- LaReN$_{2}$(100) surface in No. 123: ML-r2SCAN meta-GGA surface energy 1.3 J/m²